Estimates for ideal, clean interfaces

We ran surrogate r2SCAN+rVV10 on Fd-3m TiW(110) [bcc (110)] on Pnma TiSi(210) and found that its work of separation is 3.8 J m⁻². We ran surrogate r2SCAN+rVV10 on a monoclinic MoO₂ (10-1)/rhombohedral RbTbS₂ (10-14) stack (remark: this method failed a lab check: work of separation) and found that its work of separation is 0.6 J m⁻². We ran surrogate r2SCAN+rVV10 on a cubic ScPt₃ (100)/face-centered cubic Ni (111) stack and found that its work of separation is 4.1 J m⁻². When a monoclinic Zn₂V₂O₇ (110)/rhombohedral B₆P (10-11) stack is calculated with surrogate r2SCAN+rVV10, the work of separation is 2.7 J m⁻². When I4/mcm BaTe2(112) on Fm-3m KBr(100) is calculated with surrogate r2SCAN+rVV10, the work of separation is 0.3 J m⁻². We ran surrogate r2SCAN+rVV10 on an orthorhombic CoB (210)/cubic CoSi₂ (110) stack and found that its work of separation is 4.1 J m⁻². When a hexagonal WC (10-11)/α-GaGeTe (0001) stack is calculated with surrogate r2SCAN+rVV10 (remark: this method failed a lab check: work of separation), the work of separation is 1.1 J m⁻². When a monoclinic LaTaO₄ (001)/cubic SiGe (110) stack is calculated with surrogate r2SCAN+rVV10, the work of separation is 1.1 J m⁻². We ran surrogate r2SCAN+rVV10 on Li (110) in contact with Mo₂N (001) (anti-anatase structure) (remark: this method has passed no lab check, and failed one on pairs that react) and found that its work of separation is 2.3 J m⁻². When a tetragonal CuAu (101)/tetragonal WO₃ (001) stack is calculated with surrogate r2SCAN+rVV10 (remark: this method failed a lab check: work of separation), the work of separation is 0.6 J m⁻². When a cubic MgAl₂O₄ (110)/cubic LiBr (110) stack is calculated with surrogate r2SCAN+rVV10, the work of separation is 0.9 J m⁻². When a tetragonal Nb₅Se₄ (110)/rhombohedral LaCuO₂ (01-12) stack is calculated with surrogate r2SCAN+rVV10 (remark: this method failed a lab check: work of separation), the work of separation is 0.8 J m⁻².